Machine-learning estimates, not calculations

- silver aluminum telluride (101) covered by zinc thioaluminate (110): estimated r2SCAN+rVV10 work per unit area to separate the interface into two free surfaces 0.5 J/m²
- P-31c Ti6O(10-10) on P63/mmc V2GaC(0001): estimated r2SCAN+rVV10 work per unit area to separate the interface into two free surfaces 4.25 J/m²
- FeAl3Si2(110) covered by hexagonal carbon(0001): estimated r2SCAN+rVV10 work per unit area to separate the interface into two free surfaces 0.26 J/m²
- cerium(001)–nickel monosilicide (210) interface: estimated r2SCAN+rVV10 (remark: this method has passed no lab check, and failed one on pairs that react) reversible work per unit area to separate the interface into two free surfaces 3.4 J/m²
- zinc tin arsenide (100) covered by barium indate (100): estimated r2SCAN+rVV10 work per unit area to separate the interface into two free surfaces 3.08 J/m²
- zirconium monosulfide (001) covered by Pd3Te2(010): estimated r2SCAN+rVV10 work per unit area to separate the interface into two free surfaces 0.92 J/m²
- lanthanum oxyselenide (0001) covered by platinum(100): estimated r2SCAN+rVV10 (remark: this method failed a lab check: work of separation) work per unit area to separate the interface into two free surfaces 1.67 J/m²
- lanthanum(001)–sodium tantalate (120) interface: estimated r2SCAN+rVV10 (remark: this method failed a lab check: a work of adhesion's change between two substrates) reversible work per unit area to separate the interface into two free surfaces 1.47 J/m²
- monoclinic bismuth vanadate (010) covered by potassium nickel trifluoride (100): estimated r2SCAN+rVV10 work per unit area to separate the interface into two free surfaces 0.66 J/m²
- praseodymium scandate (100) covered by copper tantalum sulfide (110): estimated r2SCAN+rVV10 work per unit area to separate the interface into two free surfaces 1.12 J/m²
- dimolybdenum nitride (001) covered by Pd3Sn(100): estimated r2SCAN+rVV10 work per unit area to separate the interface into two free surfaces 3.45 J/m²
- Pd(001) on N-ended TaN(0001) (tungsten carbide structure): estimated r2SCAN+rVV10 (remark: this method has passed no lab check, and failed one on pairs that react) reversible work per unit area to separate the interface into two free surfaces 2.58 J/m²
- iron trigallide (111) covered by molybdenum diselenide (0001): estimated r2SCAN+rVV10 work per unit area to separate the interface into two free surfaces 0.69 J/m²
- Imma BaPbO3(001) on P42/nmc HfO2(100): estimated r2SCAN+rVV10 work per unit area to separate the interface into two free surfaces 2.21 J/m²
- MgCu2(110) covered by protactinium(110): estimated r2SCAN+rVV10 work per unit area to separate the interface into two free surfaces 3.32 J/m²
- tantalum nitride (10-11) (P-62m) covered by yttrium dihydride (110): estimated r2SCAN+rVV10 work per unit area to separate the interface into two free surfaces 2.14 J/m²
- vanadium(111) covered by lanthanum monoselenide (100): estimated r2SCAN+rVV10 work per unit area to separate the interface into two free surfaces 2 J/m²
- c-BN(100) covered by SrNbO3(101): estimated r2SCAN+rVV10 (remark: this method failed a lab check: work of separation) work per unit area to separate the interface into two free surfaces 2.44 J/m²
- Fm-3m AcH2(110) on R-3m PdCoO2(01-12): estimated r2SCAN+rVV10 work per unit area to separate the interface into two free surfaces 2.16 J/m²
- Im-3m Ra(110) on Fd-3m LuIr2(100): estimated r2SCAN+rVV10 work per unit area to separate the interface into two free surfaces 2.13 J/m²
- Pm-3m YB6(111) on R-3c Ga2O3(0001): estimated r2SCAN+rVV10 (remark: this method failed a lab check: work of separation) work per unit area to separate the interface into two free surfaces 1.52 J/m²
- holmium(0001) covered by vanadium diboride (10-11): estimated r2SCAN+rVV10 work per unit area to separate the interface into two free surfaces 3.59 J/m²
- PdCoO2(01-12) covered by Mo3B2(110): estimated r2SCAN+rVV10 work per unit area to separate the interface into two free surfaces 3.8 J/m²
- titanium(0001) covered by Nb3Si(110): estimated r2SCAN+rVV10 work per unit area to separate the interface into two free surfaces 4.42 J/m²
- PtAl(111) covered by yttrium tetraboride (100): estimated r2SCAN+rVV10 work per unit area to separate the interface into two free surfaces 3.31 J/m²
- rubidium bromide (110) covered by Zr3O(0001): estimated r2SCAN+rVV10 (remark: this method failed a lab check: work of separation) work per unit area to separate the interface into two free surfaces 0.6 J/m²
- beryllium sulfide (110) covered by NiMnSb(110): estimated r2SCAN+rVV10 (remark: this method failed a lab check: work of separation) work per unit area to separate the interface into two free surfaces 0.72 J/m²
- Pbcn Mo2C(111) on P4/mmm TiAl(001): estimated r2SCAN+rVV10 work per unit area to separate the interface into two free surfaces 4.68 J/m²
- cobalt aluminide (110)–SnO2-terminated barium stannate (001) interface: estimated r2SCAN+rVV10 (remark: this method failed a lab check: a work of adhesion's change between two substrates) reversible work per unit area to separate the interface into two free surfaces 2.1 J/m²
- Pm-3m TmAu(111) on P-3m1 NiTe2(0001): estimated r2SCAN+rVV10 work per unit area to separate the interface into two free surfaces 1.93 J/m²
- zirconium(0001) covered by Y3Ge5(011): estimated r2SCAN+rVV10 work per unit area to separate the interface into two free surfaces 3.06 J/m²
- Ag(111) on Al-ended LiAlO2(101) (γ-LiAlO2 structure): estimated r2SCAN+rVV10 (remark: this method failed a lab check: a work of adhesion's change between two substrates) reversible work per unit area to separate the interface into two free surfaces 0.91 J/m²